Machine-learning estimates, not calculations

{"formula": "rhombohedral indium monoselenide (0001) covered by MAX-phase Ti2AlN(0001)", "xc": "ML-r2SCAN+rVV10", "remark": "this method failed a lab check: work of separation", "interface separation energy [J/m²]": 2.42}
{"formula": "titanium(0001) on top of Al-terminated Ti2AlN(0001)", "xc": "ML-r2SCAN+rVV10", "remark": "this method has passed no lab check, and failed one on pairs that react", "work of interfacial separation per unit area [J/m²]": 3.92}
{"formula": "orthorhombic Ge2ON2(100) covered by cubic PdCu3(111)", "xc": "ML-r2SCAN+rVV10", "remark": "this method failed a lab check: work of separation", "interface separation energy [J/m²]": 2.27}
{"formula": "orthorhombic Cu2SnTe3(010) covered by cubic Nb3Pt(110)", "xc": "ML-r2SCAN+rVV10", "interface separation energy [J/m²]": 2.45}
{"formula": "Fd-3m CoAl2O4(111) on Fm-3m K2SiF6(111)", "xc": "ML-r2SCAN+rVV10", "interface separation energy [J/m²]": 0.41}
{"formula": "tetragonal copper zinc germanium sulfide (001) covered by rhombohedral antimony triiodide (10-11)", "xc": "ML-r2SCAN+rVV10", "interface separation energy [J/m²]": 0.33}
{"formula": "monoclinic cobalt monogermanide (001) covered by trigonal tantalum hemicarbide (0001)", "xc": "ML-r2SCAN+rVV10", "interface separation energy [J/m²]": 4.61}
{"formula": "benitoite-type BaTiSi3O9(0001) covered by indium monoselenide (0001) [P63/mmc]", "xc": "ML-r2SCAN+rVV10", "interface separation energy [J/m²]": 0.28}
{"formula": "cubic cadmium fluoride (111) covered by monoclinic tantalum pentoxide (111)", "xc": "ML-r2SCAN+rVV10", "interface separation energy [J/m²]": 1.28}
{"formula": "cubic TiRu(100) covered by C15 YPt2(110)", "xc": "ML-r2SCAN+rVV10", "interface separation energy [J/m²]": 4.29}
{"formula": "orthorhombic SRO(010) covered by orthorhombic IrGe(011)", "xc": "ML-r2SCAN+rVV10", "interface separation energy [J/m²]": 1.81}
{"formula": "tetragonal bismuth oxychloride (001) covered by cubic Hg3S2Cl2(100)", "xc": "ML-r2SCAN+rVV10", "interface separation energy [J/m²]": 0.23}
{"formula": "cubic potassium chloride (100) covered by tetragonal tin dioxide (100)", "xc": "ML-r2SCAN+rVV10", "interface separation energy [J/m²]": 0.31}
{"formula": "cubic lithium telluride (111) covered by tetragonal copper gallium diselenide (110)", "xc": "ML-r2SCAN+rVV10", "interface separation energy [J/m²]": 0.35}
{"formula": "rhombohedral potassium bromate (11-20) covered by cubic argon(111)", "xc": "ML-r2SCAN+rVV10", "interface separation energy [J/m²]": 0.11}
{"formula": "cadmium(0001) on top of dititanium nitride (111)", "xc": "ML-r2SCAN+rVV10", "remark": "this method has passed no lab check, and failed one on pairs that react", "work of interfacial separation per unit area [J/m²]": 1.71}
{"formula": "cubic Ca3SnO(110) covered by orthorhombic disilicon dinitride oxide (110)", "xc": "ML-r2SCAN+rVV10", "interface separation energy [J/m²]": 2.09}
{"formula": "monoclinic hafnium triselenide (001) covered by monoclinic PbTi3O7(100)", "xc": "ML-r2SCAN+rVV10", "interface separation energy [J/m²]": 0.3}
{"formula": "rhombohedral Bi4Se3(0001) covered by tetragonal Y2BiO2(001)", "xc": "ML-r2SCAN+rVV10", "interface separation energy [J/m²]": 2.56}
{"formula": "Pm-3m YMg(110) on P63/mmc Dy(10-10)", "xc": "ML-r2SCAN+rVV10", "interface separation energy [J/m²]": 1.99}
{"formula": "delafossite PtCoO2(0001) covered by cubic V3Ge(100)", "xc": "ML-r2SCAN+rVV10", "interface separation energy [J/m²]": 6.12}
{"formula": "F-43m ZnTe(110) on Pnma CaTiO3(001)", "xc": "ML-r2SCAN+rVV10", "interface separation energy [J/m²]": 0.42}
{"formula": "Pm-3m FeNi3(100) on P6/mmm ThNi2(0001)", "xc": "ML-r2SCAN+rVV10", "interface separation energy [J/m²]": 4.48}
{"formula": "Pnnm PtGe2(010) on Pm-3m KMgF3(100)", "xc": "ML-r2SCAN+rVV10", "remark": "this method failed a lab check: work of separation", "interface separation energy [J/m²]": 0.27}
{"formula": "nickel(111) on top of sodium fluoride (001)", "xc": "ML-r2SCAN+rVV10", "remark": "this method failed a lab check: a work of adhesion's change between two substrates", "work of interfacial separation per unit area [J/m²]": 0.42}
{"formula": "tetragonal titanium trialuminide (101) covered by cubic yttrium dihydride (111)", "xc": "ML-r2SCAN+rVV10", "interface separation energy [J/m²]": 1.94}
{"formula": "orthorhombic calcium sulfate (010) covered by tetragonal barium trisulfide (001)", "xc": "ML-r2SCAN+rVV10", "interface separation energy [J/m²]": 0.42}
{"formula": "La(111) on NbB(010) (CrB structure)", "xc": "ML-r2SCAN+rVV10", "remark": "this method has passed no lab check, and failed one on pairs that react", "work of interfacial separation per unit area [J/m²]": 3.09}
{"formula": "rhombohedral RbLuO2(0001) covered by tetragonal strontium disulfide (112)", "xc": "ML-r2SCAN+rVV10", "interface separation energy [J/m²]": 0.41}
{"formula": "tetragonal InGaP2(100) [zincblende (110)] covered by tetragonal copper(I) sulfide (100)", "xc": "ML-r2SCAN+rVV10", "interface separation energy [J/m²]": 0.75}
{"formula": "trigonal calcium magnesium nitride (10-11) covered by trigonal beryllium fluoride (10-10)", "xc": "ML-r2SCAN+rVV10", "interface separation energy [J/m²]": 0.95}
{"formula": "Pnma TlAgTe(100) on P63/mmc LiO(10-10)", "xc": "ML-r2SCAN+rVV10", "interface separation energy [J/m²]": 0.49}